Calculated results with some random noise added

With approximate HSE06, we obtain for Ca_i^+2 in SiGe, ordered as zinc blende (the real alloy is random) a kinetic barrier to long-range diffusion (in all three dimensions) of 1.32 eV.
With approximate r2SCAN, we obtain for Ti-site W with an adjacent Ti vacancy with charge -2 in TiO2 (space group I41/amd) (anatase) a diffusion barrier (along [1 0 0]) of 2.55 eV.